Neural-network predictions for materials that may not exist (not first-principles results)

Calculations on Ag₈Al₂Ga₂TaTh (No. 51) with ML-DFT-r2SCAN yield an electrical resistivity at 300 K of 34 μΩ-cm.